Estimates for ideal, clean interfaces

Pbca HfO2(010) on Ibam SiSe2(110) / ML-estimated r²SCAN+rVV10 / work of separation: 0.5 J/m²
LaLuO<sub>3</sub> (100)/CaS (100) stack / ML-estimated r²SCAN+rVV10 / work of separation: 0.8 J/m²
NbC (110) (rock salt type)/Fe (110) interface / ML-estimated r²SCAN+rVV10 (remark: this method has passed no lab check, and failed one on pairs that react) / work of separation: 4.5 J/m²
F-43m AlSb(110) on Pna21 BiInO3(010) / ML-estimated r²SCAN+rVV10 / work of separation: 1.6 J/m²
Pm-3m TiIr3(110) on I-42d MgGeP2(100) / ML-estimated r²SCAN+rVV10 (remark: this method failed a lab check: work of separation) / work of separation: 3.5 J/m²
LaMg (100)/SrTiO<sub>3</sub> (110) stack / ML-estimated r²SCAN+rVV10 (remark: this method failed a lab check: work of separation) / work of separation: 1.7 J/m²
IrSi (011)/BaPdS<sub>2</sub> (010) stack / ML-estimated r²SCAN+rVV10 (remark: this method failed a lab check: work of separation) / work of separation: 1.6 J/m²
PdCoO<sub>2</sub> (0001)/Tb (10-11) stack / ML-estimated r²SCAN+rVV10 / work of separation: 5.8 J/m²
AlGa<sub>3</sub>N<sub>4</sub> (010) [wurtzite (11-20)]/Ba<sub>2</sub>MgWO<sub>6</sub> (111) stack / ML-estimated r²SCAN+rVV10 / work of separation: 1.3 J/m²
Re (10-10)/BaTe<sub>2</sub> (100) stack / ML-estimated r²SCAN+rVV10 (remark: this method failed a lab check: work of separation) / work of separation: 2 J/m²
Nb (100)/ZrGeTe<sub>4</sub> (010) stack / ML-estimated r²SCAN+rVV10 (remark: this method failed a lab check: work of separation) / work of separation: 2.6 J/m²
NiAs (10-10)/GeAsSe (001) stack / ML-estimated r²SCAN+rVV10 (remark: this method failed a lab check: work of separation) / work of separation: 0.3 J/m²
Cu<sub>3</sub>Ge (100)/Hf<sub>2</sub>Ge (112) stack / ML-estimated r²SCAN+rVV10 / work of separation: 3.2 J/m²
Pnma Co2Si(101) on R-3m Sb2Te3(0001) / ML-estimated r²SCAN+rVV10 (remark: this method failed a lab check: work of separation) / work of separation: 1.9 J/m²
SrSnO<sub>3</sub> (001)/LaScO<sub>3</sub> (100) stack / ML-estimated r²SCAN+rVV10 / work of separation: 3 J/m²
CoSn<sub>2</sub> (110)/ZrGe<sub>2</sub> (010) stack / ML-estimated r²SCAN+rVV10 / work of separation: 2 J/m²
SrPd<sub>2</sub> (111)/rhombohedral Ga<sub>2</sub>O<sub>3</sub> (0001) stack / ML-estimated r²SCAN+rVV10 (remark: this method failed a lab check: work of separation) / work of separation: 1.8 J/m²
Cmcm NiB(111) on P63/mmc Be(0001) / ML-estimated r²SCAN+rVV10 / work of separation: 3.3 J/m²
LaCuOSe (100)/orthorhombic CsPbBr<sub>3</sub> (010) stack / ML-estimated r²SCAN+rVV10 / work of separation: 0.6 J/m²
WC (10-10)/ScGe<sub>2</sub> (021) stack / ML-estimated r²SCAN+rVV10 / work of separation: 2.7 J/m²
Ti<sub>2</sub>AlC (0001)/Sr<sub>2</sub>Ru<sub>3</sub>O<sub>10</sub> (10-1) stack / ML-estimated r²SCAN+rVV10 / work of separation: 6.7 J/m²
NbB<sub>2</sub> (0001)/cubic GaN (110) stack / ML-estimated r²SCAN+rVV10 (remark: this method failed a lab check: work of separation) / work of separation: 3.3 J/m²
NiB (010)/TbHg (100) stack / ML-estimated r²SCAN+rVV10 / work of separation: 3.2 J/m²
P4/mmm NbRu(101) on Pnma BaCeO3(001) / ML-estimated r²SCAN+rVV10 (remark: this method failed a lab check: work of separation) / work of separation: 2.3 J/m²